# Properties predicted by machine learning for possibly hypothetical materials (not first-principles results)

With ML-r²SCAN+rVV10, we obtain for ML ZrNCl in contact with Pd (100) an unrelaxed interfacial cleavage energy of 0.57 J/m².
Calculations on ML WSe2 in contact with VSe2 with ML-r²SCAN+rVV10 yield an unrelaxed interfacial cleavage energy of 0.31 J/m².
Calculations on ML PtS2 in contact with Ru (11-20) with ML-r²SCAN+rVV10 yield an unrelaxed interfacial cleavage energy of 4.72 J/m².
Calculations on ML GeSe in contact with Sb (0001) with ML-r²SCAN+rVV10 yield an unrelaxed interfacial cleavage energy of 0.36 J/m².
Calculations on monolayer ZrSe3 on Mg(10-10) with ML-r²SCAN+rVV10 yield an unrelaxed interfacial cleavage energy of 1.61 J/m².
With ML-r²SCAN+rVV10, we obtain for ML α-In2Se3 (tetrahedral In down) in contact with VS2 an unrelaxed interfacial cleavage energy of 0.25 J/m².
With ML-r²SCAN+rVV10, we obtain for ML SnSe2 in contact with Pb (100) an unrelaxed interfacial cleavage energy of 0.65 J/m².
Calculations on ML PdSe2 in contact with Ag (111) with ML-r²SCAN+rVV10 yield an unrelaxed interfacial cleavage energy of 0.99 J/m².
With ML-r²SCAN+rVV10, we obtain for ML SnS in contact with Fe (110) an unrelaxed interfacial cleavage energy of 3.09 J/m².
With ML-r²SCAN+rVV10, we obtain for ML GeSe in contact with ZrC (100) an unrelaxed interfacial cleavage energy of 1.03 J/m².
Calculations on monolayer PtS2 on Cu(110) with ML-r²SCAN+rVV10 yield an unrelaxed interfacial cleavage energy of 1.43 J/m².
With ML-r²SCAN+rVV10, we obtain for monolayer GaS on VS2 an unrelaxed interfacial cleavage energy of 0.26 J/m².
Calculations on ML α-In2Se3 (octahedral In down) in contact with Al (100) with ML-r²SCAN+rVV10 yield an unrelaxed interfacial cleavage energy of 4.03 J/m².
With ML-r²SCAN+rVV10, we obtain for ML GeS in contact with TaN (100) an unrelaxed interfacial cleavage energy of 2.70 J/m².
Calculations on ML BiOBr in contact with IrTe2 with ML-r²SCAN+rVV10 yield an unrelaxed interfacial cleavage energy of 0.23 J/m².
With ML-r²SCAN+rVV10, we obtain for ML Bi2Te3 in contact with TiSe2 an unrelaxed interfacial cleavage energy of 0.25 J/m².